Compound & Method & Remark & Predicted optical band gap E$_{g}$ from the Tauc plot [eV] \\
\hline
amorphous SiO$_{2}$–SnO$_{2}$–WO$_{3}$ (40 mol% SiO$_{2}$, 35 mol% SnO$_{2}$, 25 mol% WO$_{3}$) & ML-r2SCAN with HSE06's shift & a learned potential made the glass; this method failed a lab check & 4.18 \\
amorphous Si$_{0.56}$Ta$_{0.25}$B$_{0.19}$O$_{1.88}$N$_{0.1}$ & ML-r2SCAN with HSE06's shift & a learned potential made the glass; this method failed a lab check & 4.86 \\
amorphous Si$_{0.65}$Bi$_{0.19}$Sr$_{0.16}$O$_{1.02}$N$_{0.48}$ & ML-r2SCAN with HSE06's shift & a learned potential made the glass; this method failed a lab check & 3.84 \\
amorphous SiO$_{2}$–Lu$_{2}$O$_{3}$ (74.2 mol% SiO$_{2}$, 25.8 mol% Lu$_{2}$O$_{3}$) & ML-r2SCAN with HSE06's shift & a learned potential made the glass; this method failed a lab check & 6.22 \\
amorphous S$_{43}$Se$_{43}$Ta$_{14}$ & ML-r2SCAN with HSE06's shift & a learned potential made the glass; this method failed a lab check & 1.58 \\
amorphous SiO$_{2}$–Al$_{2}$O$_{3}$–ZrO$_{2}$ (72.4 mol% SiO$_{2}$, 14.9 mol% Al$_{2}$O$_{3}$, 12.6 mol% ZrO$_{2}$) & ML-r2SCAN with HSE06's shift & a learned potential made the glass; this method failed a lab check & 5.86 \\
amorphous Ge$_{55}$S$_{28}$Se$_{11}$Si$_{6}$ & ML-r2SCAN with HSE06's shift & a learned potential made the glass; this method failed a lab check & 0.68 \\
amorphous Se$_{63}$As$_{23}$In$_{14}$ & ML-r2SCAN with HSE06's shift & a learned potential made the glass; this method failed a lab check & 1.50 \\
amorphous Te$_{61}$Si$_{25}$In$_{14}$ & ML-r2SCAN with HSE06's shift & a learned potential made the glass; this method failed a lab check & 1.13 \\
amorphous Al79La16Zr5 oxide & ML-r2SCAN with HSE06's shift & a learned potential made the glass; this method failed a lab check & 6.05 \\
amorphous Ta$_{2}$O$_{5}$–TeO$_{2}$ (35.1 mol% Ta$_{2}$O$_{5}$, 64.9 mol% TeO$_{2}$) & ML-r2SCAN with HSE06's shift & a learned potential made the glass; this method failed a lab check & 3.96 \\
amorphous Ge48Al39Zr13 oxide & ML-r2SCAN with HSE06's shift & a learned potential made the glass; this method failed a lab check & 4.90 \\
amorphous Zr$_{0.94}$Mg$_{0.06}$O$_{1.64}$N$_{0.2}$ & ML-r2SCAN with HSE06's shift & a learned potential made the glass; this method failed a lab check & 3.96 \\
amorphous As$_{20}$S$_{80}$ & ML-r2SCAN with HSE06's shift & a learned potential made the glass; this method failed a lab check & 2.26 \\
amorphous HfO$_{2}$–WO$_{3}$–ZrO$_{2}$ (68 mol% HfO$_{2}$, 18 mol% WO$_{3}$, 14 mol% ZrO$_{2}$) & ML-r2SCAN with HSE06's shift & a learned potential made the glass; this method failed a lab check & 4.21 \\
amorphous Al68Ba24B8 oxynitride with 35% N & ML-r2SCAN with HSE06's shift & a learned potential made the glass; this method failed a lab check & 4.07 \\
amorphous Al$_{2}$O$_{3}$–TeO$_{2}$ (50.4 mol% Al$_{2}$O$_{3}$, 49.6 mol% TeO$_{2}$) & ML-r2SCAN with HSE06's shift & a learned potential made the glass; this method failed a lab check & 4.07 \\
amorphous SiO$_{2}$–ZrO$_{2}$–MgO (37 mol% SiO$_{2}$, 32 mol% ZrO$_{2}$, 31 mol% MgO) & ML-r2SCAN with HSE06's shift & a learned potential made the glass; this method failed a lab check & 5.64 \\
amorphous Al$_{2}$O$_{3}$–GeO$_{2}$–HfO$_{2}$ (33.3 mol% Al$_{2}$O$_{3}$, 58.7 mol% GeO$_{2}$, 8 mol% HfO$_{2}$) & ML-r2SCAN with HSE06's shift & a learned potential made the glass; this method failed a lab check & 4.72 \\
amorphous MgO-B$_{2}$O$_{3}$ (molar ratio 93.6:6.4) & ML-r2SCAN with HSE06's shift & a learned potential made the glass; this method failed a lab check & 4.51 \\
amorphous Si88La12 oxynitride with 80% N & ML-r2SCAN with HSE06's shift & a learned potential made the glass; this method failed a lab check & 4.50 \\
amorphous Al$_{0.69}$Nb$_{0.16}$Ba$_{0.15}$O$_{0.71}$N$_{0.58}$ & ML-r2SCAN with HSE06's shift & a learned potential made the glass; this method failed a lab check & 3.57 \\
amorphous S$_{89}$Hf$_{11}$ & ML-r2SCAN with HSE06's shift & a learned potential made the glass; this method failed a lab check & 2.20 \\
amorphous Al$_{0.84}$B$_{0.1}$Zr$_{0.06}$O$_{0.54}$N$_{0.66}$ & ML-r2SCAN with HSE06's shift & a learned potential made the glass; this method failed a lab check & 4.04 \\